ML estimates (not calculations).

We ran ML-HSE06 on fluorine on the oxygen site (F_O) in copper indium oxide (CuInO₂) (No. 166) (remark: further charges may be stable) and found that its (+/0) charge transition level above the VBM is 1.60 eV.
We ran ML-r2SCAN with HSE06 band edges on antisite gallium on the nitrogen sublattice (Ga_N) in gallium nitride (GaN) (No. 186) (remark: further charges may be stable) and found that its (+/0) charge transition level above the VBM is 2.05 eV.
When germanium on the fluorine site (Ge_F) in ZnPdF₆ (zinc palladium fluoride) (No. 148) is calculated with ML-r2SCAN with HSE06 band edges (remark: further charges may be stable), the (+/0) charge transition level above the VBM is 2.18 eV.
We ran ML-r2SCAN with HSE06 band edges on magnesium on the boron site (Mg_B) in silver metaborate (AgBO₂) (No. 9) (remark: further charges may be stable) and found that its (+/0) charge transition level above the VBM is 0.20 eV.
When F on S's site in Mg4Se3S (Pmn21) is calculated with ML-DD-RSH-CAM (remark: further charges may be stable), the (+/0) charge transition level above the VBM is 3.64 eV.
We ran ML-DD-RSH-CAM on germanium on the phosphorus site (Ge_P) in Al₂CaP₄Te₈ (No. 4) (remark: further charges may be stable) and found that its (+/0) charge transition level above the VBM is 0.31 eV.
We ran ML-r2SCAN+rVV10 with HSE06 band edges on a substitutional fluorine dopant (F_Se) in selenium (Se) (No. 152) (remark: further charges may be stable) and found that its (+/0) charge transition level above the VBM is 0.27 eV.
When As on S's site in BaZnS2 (Cmcm) is calculated with ML-HSE06 (remark: further charges may be stable), the (+/0) charge transition level above the VBM is 0.67 eV.
We ran ML-HSE06 on interstitial Sc in YSc2N3 (P-3m1) (remark: further charges may be stable) and found that its (+/0) charge transition level above the VBM is 0.86 eV.
When Br on S's site in CdBeS2 (Pna21) is calculated with ML-r2SCAN with HSE06 band edges (remark: further charges may be stable), the (+/0) charge transition level above the VBM is 3.44 eV.
When antimony on the oxygen site (Sb_O) in AlWO₄ (aluminum tungsten oxide) (No. 12) is calculated with ML-r2SCAN with HSE06 band edges (remark: further charges may be stable), the (+/0) charge transition level above the VBM is 1.49 eV.
When niobium on the titanium site (Nb_Ti) in titanium dioxide (TiO₂) (No. 14) is calculated with ML-r2SCAN with HSE06 band edges (remark: further charges may be stable), the (+/0) charge transition level above the VBM is 3.30 eV.
We ran ML-r2SCAN with HSE06 band edges on O vacancy in CuScO3 (Pnma) (remark: further charges may be stable) and found that its (+/0) charge transition level above the VBM is 1.30 eV.
When lanthanum on the strontium site (La_Sr) in Sr₃BiN (strontium bismuth nitride) (No. 221) is calculated with ML-HSE06 (remark: further charges may be stable), the (+/0) charge transition level above the VBM is 0.92 eV.
We ran ML-r2SCAN with HSE06 band edges on chlorine on the sulfur site (Cl_S) in HK₂S₄SbZn (No. 2) (remark: further charges may be stable) and found that its (+/0) charge transition level above the VBM is 1.95 eV.
We ran ML-HSE06 on interstitial hydrogen (Hᵢ) in molybdenum ditelluride (MoTe₂) (No. 194) (remark: further charges may be stable) and found that its (+/0) charge transition level above the VBM is 0.96 eV.
We ran ML-DD-RSH-CAM on antisite carbon on the indium sublattice (C_In) in CIn₂O₅ (No. 63) (remark: further charges may be stable) and found that its (+/0) charge transition level above the VBM is 4.65 eV.
When Ba on Rb's site in RbAuPSeS2 (C2/m) is calculated with ML-HSE06 (remark: further charges may be stable), the (+/0) charge transition level above the VBM is 2.06 eV.
When sulfur on the phosphorus site (S_P) in P₂SbSe₆Tl (No. 4) is calculated with ML-HSE06 (remark: further charges may be stable), the (+/0) charge transition level above the VBM is 1.10 eV.
We ran ML-r2SCAN with HSE06 band edges on a titanium vacancy defect (Vac_Ti) in ordered PbZr₀.₈Ti₀.₂O₃ (No. 8) (remark: further charges may be stable) and found that its (+/0) charge transition level above the VBM is 0.58 eV.
When antisite sulfur on the silver sublattice (S_Ag) in AgCrTiS₄ (silver chromium titanium sulfide) (No. 3) is calculated with ML-r2SCAN+rVV10 with HSE06 band edges (remark: further charges may be stable), the (+/0) charge transition level above the VBM is 0.50 eV.
We ran ML-DD-RSH-CAM on a substitutional manganese dopant (Mn_Ge) in germanium (Ge) (No. 227) (remark: further charges may be stable) and found that its (+/0) charge transition level above the VBM is 0.01 eV.
We ran ML-HSE06 on aluminum on the cadmium site (Al_Cd) in ordered Cd₀.₅Zn₀.₅S (No. 26) (remark: further charges may be stable) and found that its (+/0) charge transition level above the VBM is 2.62 eV.